Ni3O4 (Pbcm) was studied in ML-r²SCAN+U, where its bulk modulus equals 184 GPa.
Na2CeScSe4 (P2/m) was studied in ML-GW (G0W0@HSE06), where its estimated band gap equals 2.29 eV.